Approximate values from a learned model for materials that may not exist

With ML-r²SCAN+rVV10 shifted to the HSE06 gap, we obtain for NiP$_2$H$_{32}$C$_{24}$N$_2$O$_2$ (P-1) an Abbe value of 28.9.
With ML-r²SCAN shifted to the HSE06 gap + spin-orbit coupling, we obtain for ordered Cs$_{0.75}$Rb$_{0.25}$Au (Pmmm) an Abbe value of 7.6.
Calculations on C$_{15}$H$_{18}$Br$_2$Mg$_4$S (P-1) with ML-r²SCAN+rVV10 shifted to the HSE06 gap yield an Abbe value of 28.9.
Calculations on NaAcBe$_2$H$_8$ (P-3) with ML-r²SCAN shifted to the HSE06 gap yield an Abbe value of 24.9.
With ML-r²SCAN+U shifted to the HSE06 gap, we obtain for RbZn$_2$CrF$_8$ (R-3) an Abbe value of 74.
Calculations on Sr4Tb3F17 (P1) with ML-r²SCAN shifted to the HSE06 gap yield an Abbe value of 104.
With ML-r²SCAN+rVV10 shifted to the HSE06 gap, we obtain for U$_2$Au$_3$SeSF$_9$ (P-3m1) an Abbe value of 6.8.
Calculations on Zn$_2$Cu$_2$Sb$_8$H$_{20}$O$_{33}$ (P-1) with ML-r²SCAN+rVV10 shifted to the HSE06 gap yield an Abbe value of 40.1.
Calculations on La$_2$ZrFe$_2$Co$_3$O$_{10}$ (Pmc2$_1$) with ML-r²SCAN+U shifted to the HSE06 gap yield an Abbe value of 14.1.
Calculations on K$_4$CdCl$_6$ (R-3c) with ML-r²SCAN+rVV10 shifted to the HSE06 gap yield an Abbe value of 44.9.
Calculations on SrBiAsO$_5$ (P3$_1$21) with ML-r²SCAN shifted to the HSE06 gap yield an Abbe value of 31.0.
Calculations on Rb2MgSnO4 (I-4) with ML-r²SCAN shifted to the HSE06 gap yield an Abbe value of 31.4.
Calculations on Rb$_2$NaDySn$_9$H$_3$O$_{12}$ (P1) with ML-r²SCAN+rVV10 shifted to the HSE06 gap yield an Abbe value of 8.8.
Calculations on Y$_3$(SeO$_3$)$_4$F (P6$_3$) with ML-r²SCAN shifted to the HSE06 gap yield an Abbe value of 44.0.
With ML-r²SCAN shifted to the HSE06 gap, we obtain for LaBiTc$_2$O$_{10}$ (Pc) an Abbe value of 14.5.
Calculations on Fr$_3$CaCl$_5$ (I4/mcm) with ML-r²SCAN+rVV10 shifted to the HSE06 gap yield an Abbe value of 47.2.